CaSi/ZnO (0001) Schottky junction | ML-DFT (r2SCAN) | interfacial energy σ -3.5 J/m^2
YIr/BeTe (110) Schottky junction | ML-DFT (r2SCAN) | interfacial energy σ -0.4 J/m^2
ZrNi/GaSb (110) Schottky junction | ML-DFT (r2SCAN) | interfacial energy σ 0.1 J/m^2
BaGe6/GaN (0001) Schottky junction | ML-DFT (r2SCAN) | interfacial energy σ 1.1 J/m^2
MgB2/Si (100) Schottky junction, with interfacial La | ML-DFT (r2SCAN) | interfacial energy σ 0.6 J/m^2
V3Sn/ZnS (110) Schottky junction | ML-DFT (r2SCAN) | interfacial energy σ 0.7 J/m^2
ErAu/InP (100) Schottky junction | ML-DFT (r2SCAN) | interfacial energy σ -0.5 J/m^2
Zr3In/H-terminated diamond (110) Schottky junction | ML-DFT (r2SCAN) | interfacial energy σ 0.5 J/m^2
Hf3Rh5 on Ge(111) | ML-DFT (r2SCAN) | interfacial energy σ 0.6 J/m^2
NbZn3/Ga2AsSb (001) Schottky junction | ML-DFT (r2SCAN) | interfacial energy σ 0.9 J/m^2
ZrNi on AlGaN2(000-1) | ML-DFT (r2SCAN) | interfacial energy σ -0.4 J/m^2
ScGe/Si (110) Schottky junction | ML-DFT (r2SCAN) | interfacial energy σ 0.4 J/m^2
Rh2Sn/Ge (111) Schottky junction | ML-DFT (r2SCAN) | interfacial energy σ 0.1 J/m^2
AuIn2/ZnO (0001) Schottky junction | ML-DFT (r2SCAN) | interfacial energy σ 1.0 J/m^2
ScGa2 on SiGe(110) | ML-DFT (r2SCAN) | interfacial energy σ 0.6 J/m^2
ScCu2Ga/BP (001) Schottky junction | ML-DFT (r2SCAN) | interfacial energy σ 0.6 J/m^2